A fitted model's guesses for materials that may not exist (not first-principles results).

formula, symmetry, case, theory, remark, result
GaSc3Ge, #65, (311) slab, ML-r²SCAN, -, E_vac − E_F 3.7 eV
non-crystalline B22Cu34Fe40Ta4, -, -, ML-r²SCAN, a learned potential made the glass, formation energy per atom (E_form) 0.1 eV per atom
C12H24Br2CuN24O6, #2, -, ML-r2SCAN+rVV10, -, bulk elastic modulus 20 GPa
CrWO3, #60, -, ML-r²SCAN, -, electron band mass 2.5 m₀
glassy La0.46Si0.29Sc0.25OxNy (N/(N+O) = 0.39), -, -, an ML model of a learned potential, -, dens. 4.9 g/cc
PdNiNa2F8, #65, -, ML-HSE06, -, high-frequency dielectric constant 2.4
Pt8Zn2Nb3Ti3, #8, -, ML-r²SCAN, -, estimated bandgap 0.0 eV
TaO7, #229, "single Ta ↔ O site swap, charge: 0", ML-r²SCAN, -, defect formation energy E_form of a closely spaced antisite pair 4.8 eV